ML-r²SCAN+rVV10 gives CsKAl2Te4 (I422) an effective mass of holes of 0.91 m₀.
ML-r²SCAN+U predicts that Mn2TiO4 (Cm) has an effective mass of holes of 3.7 m₀.
ML-r²SCAN+U gives Sr2CoSbO6 (C2/m) an effective mass of holes of 1.68 m₀.
ML-DFT-r2SCAN predicts that CdSi2Sb2Os4Se9 (I-42m) has an effective mass of holes of 1.37 m₀.
ML-DFT-r2SCAN gives NaBC4N4 (Fd-3m) an effective mass of holes of 10.4 m₀.
ML-r²SCAN+rVV10 gives Cd3SiNi6Ge2S15 (I4/m) an effective mass of holes of 3.7 m₀.
an ML model of a calculation of effective masses (r²SCAN on HSE06's structure, without spin-orbit coupling) gives Na2NiGeO4 (Pmn21) an avg. mh* of 10.3 m₀.
ML-r²SCAN+rVV10 gives B12H9Cl2RbN3S (Cc) an effective mass of holes of 12.5 m₀.